{"formula": "Mg–Ge–Sb–Se glass (12 at.% Mg, 19 at.% Ge, 19 at.% Sb and 50 at.% Se)", "xc": "ML-r2SCAN+D3", "remark": "a learned potential made the glass", "estimated bandgap without tail states [eV]": 1.58}
{"formula": "amorphous Si80Sr20 oxynitride with 22% N", "xc": "ML-DFT-HSE06", "remark": "a learned potential made the glass", "estimated band gap including tail states [eV]": 4.48}
{"formula": "AlSiYOx glass (Al:Si:Y = 57:38:5)", "xc": "ML-DFT-r2SCAN", "remark": "a learned potential made the glass", "estimated band gap including tail states [eV]": 4.47}
{"formula": "amorphous Mg62Si38 oxynitride with 21% N", "xc": "ML-DFT-r2SCAN", "remark": "a learned potential made the glass", "estimated band gap including tail states [eV]": 3.20}
{"formula": "non-crystalline Ga–Sb (74 at.% Ga and 26 at.% Sb)", "xc": "ML-DFT-HSE06", "remark": "a learned potential made the glass", "estimated bandgap without tail states [eV]": 1.60}
{"formula": "MgAlSiOx glass (Mg:Al:Si = 48:31:21)", "xc": "ML-DFT-HSE06", "remark": "a learned potential made the glass", "estimated band gap including tail states [eV]": 5.04}
{"formula": "amorphous Ta42Mg30La28 oxide", "xc": "ML-DFT-HSE06", "remark": "a learned potential made the glass", "estimated band gap including tail states [eV]": 5.05}
{"formula": "amorphous Si26Ge20Se54", "xc": "ML-DFT-HSE06", "remark": "a learned potential made the glass", "estimated bandgap without tail states [eV]": 2.25}